compound; method; result
junction between InAs and Al₀.₀₆₂₅In₀.₉₃₇₅P, strained to In₀.₁₂₅Al₀.₈₇₅As (001); ML-HSE06 + spin-orbit coupling; estimated band gap Eg of InAs 0.339 eV
junction between GaP₀.₃₇₅As₀.₆₂₅ and GaP, strained to In₀.₇₅Ga₀.₂₅P (001); ML-HSE06 + spin-orbit coupling; estimated band gap Eg of GaAs₀.₆₂₅P₀.₃₇₅ 1.24 eV